Estimates for ideal, clean interfaces

## cubic ScS(100)/half-Heusler HoNiSb(110)
ML-r2SCAN+rVV10 results
remark: this method failed a lab check: work of separation
work of separation (WoS): 1.25 J/m2

## TiAl-terminated Ti3AlC(111) (antiperovskite structure)–Mo(110) interface
ML-r2SCAN+rVV10 results
remark: this method has passed no lab check, and failed one on pairs that react
interfacial cleavage energy: 5.24 J/m2

## Pnma HfSi(210) on Pnma Ni2Si(100)
ML-r2SCAN+rVV10 results
work of separation (WoS): 3.4 J/m2

## tetragonal Ca4As2O(001)/anti-K2NiF4-type Ca4Bi2O(001)
ML-r2SCAN+rVV10 results
work of separation (WoS): 1.22 J/m2

## orthorhombic Pd2B(101)/MAX-phase Zr2InN(0001)
ML-r2SCAN+rVV10 results
work of separation (WoS): 4.57 J/m2

## cubic HfC(100)/cubic ScPtSb(110)
ML-r2SCAN+rVV10 results
remark: this method failed a lab check: work of separation
work of separation (WoS): 1.55 J/m2

## orthorhombic BaAu2P4(001)/tetragonal BaTiO3(110)
ML-r2SCAN+rVV10 results
work of separation (WoS): 0.82 J/m2

## tetragonal AgAlSe2(110)/rhombohedral YOF(0001)
ML-r2SCAN+rVV10 results
work of separation (WoS): 0.51 J/m2

## Imm2 Cu2GeTe3(010) on I-42d CdSnP2(110)
ML-r2SCAN+rVV10 results
remark: this method failed a lab check: work of separation
work of separation (WoS): 1.19 J/m2

## face-centered cubic Rh(110)/face-centered cubic Pt(110)
ML-r2SCAN+rVV10 results
work of separation (WoS): 5.72 J/m2

## orthorhombic HfSi(001)/hexagonal LaGa2(0001)
ML-r2SCAN+rVV10 results
work of separation (WoS): 2.23 J/m2

## P-3m1 ZrS2(0001) on Fm-3m PbS(111)
ML-r2SCAN+rVV10 results
work of separation (WoS): 0.27 J/m2

## PbFCl-type LaSF(001)/orthorhombic AlO2H(100)
ML-r2SCAN+rVV10 results
work of separation (WoS): 0.34 J/m2

## D0a Cu3Al(001)/hexagonal La(0001)
ML-r2SCAN+rVV10 results
work of separation (WoS): 2.57 J/m2

## Fm-3m ZrC(100) on F-43m BN(110)
ML-r2SCAN+rVV10 results
remark: this method failed a lab check: work of separation
work of separation (WoS): 0.8 J/m2

## cubic V3Sn(100)/Pu2C3-type Y2C3(110)
ML-r2SCAN+rVV10 results
work of separation (WoS): 2.88 J/m2

## cubic YSe(100)/cubic ZnGa2O4(100)
ML-r2SCAN+rVV10 results
remark: this method failed a lab check: work of separation
work of separation (WoS): 2.81 J/m2

## hexagonal YSi2(10-10)/rhombohedral KPrTe2(0001)
ML-r2SCAN+rVV10 results
remark: this method failed a lab check: work of separation
work of separation (WoS): 0.33 J/m2

## P-31m Ta2N(0001) on P63/mmc Ti3SiC2(0001)
ML-r2SCAN+rVV10 results
work of separation (WoS): 6.22 J/m2

## hexagonal SrAg5(0001)/cubic LaPd3(111)
ML-r2SCAN+rVV10 results
work of separation (WoS): 2.24 J/m2

## tetragonal Sr2Nb5O9(001)/tetragonal V8N(100)
ML-r2SCAN+rVV10 results
work of separation (WoS): 2.7 J/m2

## α-Ti3AlC2(0001)/cubic Yb(110)
ML-r2SCAN+rVV10 results
work of separation (WoS): 2.07 J/m2

## bcc Cs(110)/hexagonal MgB2(10-10)
ML-r2SCAN+rVV10 results
work of separation (WoS): 0.86 J/m2

## orthorhombic RuAs2(010)/6H SiC(0001)A
ML-r2SCAN+rVV10 results
work of separation (WoS): 3.02 J/m2

## Ca-terminated CaSnO3(010) (orthorhombic perovskite structure)–Al(111) interface
ML-r2SCAN+rVV10 results
remark: this method failed a lab check: a work of adhesion's change between two substrates
interfacial cleavage energy: 1.3 J/m2

## hexagonal LaCu2(10-11)/tetragonal ZrH2(112)
ML-r2SCAN+rVV10 results
work of separation (WoS): 1.82 J/m2

## tetragonal Ni3P(110)/cubic PbSe(100)
ML-r2SCAN+rVV10 results
remark: this method failed a lab check: work of separation
work of separation (WoS): 1.23 J/m2

## MgAgAs-type HoAuSn(110)/cubic TlBr(110)
ML-r2SCAN+rVV10 results
work of separation (WoS): 1.03 J/m2

## hexagonal C(0001)/orthorhombic CsCuO(110)
ML-r2SCAN+rVV10 results
remark: this method failed a lab check: work of separation
work of separation (WoS): 0.28 J/m2

## cubic YZn(100)/hexagonal Be(10-10)
ML-r2SCAN+rVV10 results
work of separation (WoS): 3.37 J/m2

## cubic LaNi2(111)/orthorhombic YSi(010)
ML-r2SCAN+rVV10 results
work of separation (WoS): 1.85 J/m2

## orthorhombic SrCaSn(100)/tetragonal HgI2(001)
ML-r2SCAN+rVV10 results
work of separation (WoS): 1.43 J/m2